| crystal | method | interface dipole [eV] |
|---|---|---|
| P-3m1 SrMg2Bi2(0001) on I41/a BaWO4(001) | ML-r2SCAN+rVV10 | 0.9 |